Rough figures, taken from calculations and perturbed at random

compound; system; method; remark; result
β-Ga2O3; Be on Ga's site next to interstitial Li; approximate HSE06; -; binding energy associated with Be_Ga(0) + Li_i(+1) → Be_Ga–Li_i(+1) 0.57 eV
4H-SiC; As on Si's site next to a vacancy of Si; approximate HSE06; "As_Si–v_Si(0) can rearrange into a lower defect; As_Si–v_Si can rearrange into a lower defect"; (0/-1) level measured from the valence band maximum 2.05 eV